Rough figures, taken from calculations and perturbed at random.

Result for PbI2 on TiNBr (remark: this method failed a lab check: barrier for holes), approximate r²SCAN+rVV10 with HSE06 band edges level, E_v(bottom layer) - E_v(top layer): about -0.23 eV.
For boron replacing silicon at site 3 (surrounded by 3 Co and 2 Si) in atomic plane 1 of sample 4 of an amorphous Co0.50Si0.50 contact on silicon, approximate r²SCAN (VASP, relaxed) gives the E_seg relative to the bulk as 0.23 eV.
At the approximate r²SCAN level, the E_rel (lowest found at r = 4.02 Å, q = -3, zero at the nearest pair) for Ca on Hf's site next to N on O's site in monoclinic HfO2 (P21/c) is -0.30 eV.
Turning to Ga migration by the vacancy mechanism in Ti (P63/mmc, hcp, on Ti's site, paired with a vacancy of Ti), the approximate r²SCAN energy required to form a vacancy amounts to 2.4 eV.
Result for La in the Pt matrix (T = 900 K), approximate r²SCAN level, free energy of grain boundary segregation: about -1.57 eV.
Within approximate r²SCAN, the E_c(AlN) - E_c(GaN) for the AlN/GaN(0001) interface comes to about 1.44 eV.
If you need the E(solute at interface) − E(solute in bulk In0.5Ga0.5As) for tin incorporated on aluminum, gallium or indium sites at the interface between In0.5Al0.5As and the In0.5Ga0.5As(001) substrate (1.44×10¹⁴ per cm²), approximate r²SCAN gives 0.0 eV.
Here the E_c(second layer) - E_c(first layer) for the MgS1−xSex (x = 0.375)/CdS1−xTex (x = 0.3125) heterojunction, (001) orientation, at the in-plane lattice constant of InP is given by approximate HSE06 + SOC as -1.27 eV.
[approximate r²SCAN] The 3D migration barrier for Sb_i migration in aluminum arsenide (AlAs) (charge state -1) (remark: In r2SCAN a form with the displaced host atom further from the guest, or the host further rearranged, lies up to 0.6 eV below the lowest compact form) is about 0.79 eV.
